Predictions of a model fitted to DFT for possibly hypothetical materials

| Compound | Space group | Method | Result |
|---|---|---|---|
| tetragonal Ni₂SnSe | P4/mmm | ML-r2SCAN meta-GGA | transverse contraction ratio 0.347 |
| rhombohedral Zr₂ZnIn₃IrRu₃ | R3m | ML-r2SCAN meta-GGA | unscreened Drude plasma energy 2.50 eV |
| orthorhombic LiH₂Cl₃ | P2₁2₁2₁ | ML-r2SCAN meta-GGA | bandgap (r2SCAN, SOC not included) 6.50 eV |
| cubic Y₅Bi₅Se₆S₉ | Fm-3m | ML-r²SCAN+rVV10 and r²SCAN | total infrared absorption intensity 13143 km/mol |
| Cs3CuBr5 | Ibam | ML-r²SCAN+rVV10 shifted to the HSE06 gap | n(0) 1.84 |
| rhombohedral Na₂MnCl₆ | R-3 | ML-r²SCAN+U+rVV10 | in-plane (ab) hole effective mass 3.6 m_0 |
| orthorhombic LiHfO(PO₄) | Pnma | ML-r2SCAN meta-GGA | αe 9.4 Å³ per formula unit |
| Mn2Fe8Mo3Rh4W3 | I4/mmm | ML-r2SCAN meta-GGA | μ0M 0.536 T |